* tetragonal Mo₆Ta₂Se₅O₁₅ (I4₁md): ML-r2SCAN B0 120 GPa